| compound | method | remark | work per unit area to separate the interface into two free surfaces [J/m^2] |
|---|---|---|---|
| CsCl-type TlCl(110) on top of M'-GdTaO4(11-1) | ML-r2SCAN+rVV10 | this method failed a lab check | 0.63 |